single-layer Sb2Te3/IrTe2 interface / ML-r2SCAN+rVV10 / unrelaxed work of separation W_sep: 0.34 J/m2
Pm-3m NdHg(110) on I-42d ZnSnAs2(101) / ML-r2SCAN+rVV10 with HSE06 band edges (remark: this method failed a lab check; 4f levels left out) / n-type Schottky barrier: 0.13 eV